Estimates, from a fitted model

This thesis concerns Zr0.1Fe0.9P (P213, #198), which has an ML-estimated Debye temperature θ_D of 500 K.
This thesis concerns Na9Tb3CsBr18Cl, which has an ML-estimated melting point of 888 K.
This thesis concerns Cu3O, which has an ML-estimated minimum direct gap of 1.43 electron-volts.
This thesis concerns C6O, which has an ML-estimated highest zone-center phonon frequency of 230 meV.
This thesis concerns Mg0.23Co2.77O4, which has an ML-estimated highest zone-center phonon frequency of 85 meV.
This thesis concerns AgGa0.4In0.6Se2, which has an ML-estimated bandgap of 1.5 eV.
This thesis concerns Nd2Mn2O5, which has an ML-estimated elastic stiffness c_12 of 85 GPa.
This thesis concerns In4AlCsTe8, which has an ML-estimated room-temperature thermal conductivity of 0.55 W m⁻¹ K⁻¹.
This thesis concerns AlOI7 (Pc), which has an ML-estimated static dielectric constant of 4.69.
This thesis concerns PdCl, which has an ML-estimated room-temperature thermal conductivity of 7.3 W m⁻¹ K⁻¹.
This thesis concerns Tm4GaAsS9, which has an ML-estimated bandgap of 2.7 eV.
This thesis concerns Au3BaGe, which has an ML-estimated Debye temperature θ_D of 171 K.